Surrogate-model predictions

low quartz (silica), Zn incorporated on the Si sublattice neighboring C incorporated on the O sublattice (Zn_Si–C_O) by surrogate DFT-HSE06 (remark: shallow levels aren't counted) => double acceptor level (1-/2-) above Ev 5.52 eV
zinc-blende ZnSe (F-43m, cubic), Na incorporated on the Zn sublattice neighboring Na incorporated on the Zn sublattice (Na_Zn–Na_Zn) by ML-predicted DFT-HSE06 (remark: shallow levels aren't counted) => double acceptor level (1-/2-) above Ev 0.35 eV
corundum (aluminum oxide), Lu incorporated on the Al sublattice neighboring Ge incorporated on the Al sublattice (Lu_Al–Ge_Al) by estimated DFT-HSE06 => binding energy (energy cost of separating the pair) for Fermi level in the middle of the gap 0.14 eV
molybdenite (molybdenum disulphide) (P63/mmc, hexagonal), Nb incorporated on the Mo sublattice neighboring Be incorporated on the Mo sublattice (Nb_Mo–Be_Mo) by surrogate DFT-HSE06 => binding energy (energy cost of separating the pair) for Be_Mo²⁻ + Nb_Mo¹⁻ -> (Be_Mo–Nb_Mo)³⁻ -0.87 eV
alpha-tin monoxide (P4/nmm, tetragonal), O monovacancy neighboring Mg incorporated on the Sn sublattice (V_O–Mg_Sn) by ML-predicted DFT-HSE06 => binding energy (energy cost of separating the pair) for neutral pair from neutral constituents 0.72 eV
rhombohedral LaAlO3 (R-3c), C on O's site next to Zn on La's site by ML-estimated DFT-HSE06 => binding energy (energy cost of separating the pair) for C_O⁴⁺ + Zn_La¹⁻ -> (C_O–Zn_La)³⁺ 2.7 eV
fluorite cerium dioxide, Sc incorporated on the Ce sublattice neighboring N incorporated on the O sublattice (Sc_Ce–N_O) by estimated DFT-HSE06 => binding energy (energy cost of separating the pair) for N_O¹⁻ + Sc_Ce¹⁻ -> (N_O–Sc_Ce)²⁻ 0.04 eV
fluorite-type nickel disilicide, diffusion of the Co_Si-V_Si complex by surrogate DFT-r2SCAN => migration barrier 2.01 eV
InGaZnO4 (IGZO) (P2/m, monoclinic), Ti incorporated on the Ga sublattice neighboring Mg incorporated on the Ga sublattice (Ti_Ga–Mg_Ga), an ordered alloy by estimated DFT-HSE06 => binding energy (energy cost of separating the pair) for Mg_Ga⁰ + Ti_Ga¹⁺ -> (Mg_Ga–Ti_Ga)¹⁺ 0.16 eV
rutile titanium dioxide, Zn incorporated on the Ti sublattice neighboring Li incorporated on the Ti sublattice (Zn_Ti–Li_Ti) by surrogate DFT-HSE06 (remark: shallow levels aren't counted) => triple acceptor level (2-/3-) above Ev 0.81 eV
baddeleyite-type hafnia, Ta incorporated on the Hf sublattice neighboring Cd incorporated on the Hf sublattice (Ta_Hf–Cd_Hf) by estimated DFT-HSE06 => binding energy (energy cost of separating the pair) for Cd_Hf¹⁻ + Ta_Hf¹⁺ -> (Cd_Hf–Ta_Hf)⁰ 0.41 eV
tetragonal STO, Co in an interstitial position neighboring Mn incorporated on the Ti sublattice (Co_i–Mn_Ti) by estimated DFT-HSE06 (remark: shallow levels aren't counted) => acceptor ionization energy (0/1-) 2.38 eV
C (carbon) (Fd-3m, cubic), substitutional K neighboring substitutional Cr (K_C–Cr_C) by ML-estimated DFT-HSE06 => binding energy (energy cost of separating the pair) for Cr_C¹⁺ + K_C¹⁺ -> (Cr_C–K_C)²⁺ 4.76 eV
zinc-blende gallium antimonide, Sn_i diffusion, 2+ charge state by estimated DFT-r2SCAN => migration barrier 1.21 eV
rutile germania (P42/mnm, tetragonal), O monovacancy neighboring Ca incorporated on the Ge sublattice (V_O–Ca_Ge) by estimated DFT-HSE06 => binding energy (energy cost of separating the pair) for Ca_Ge⁰ + V_O²⁺ -> (Ca_Ge–V_O)²⁺ 1.34 eV
c-silicon, Fe in an interstitial position neighboring substitutional N (Fe_i–N_Si) by ML-DFT-HSE06 (remark: shallow levels aren't counted) => acceptor ionization energy (0/1-) 1.1 eV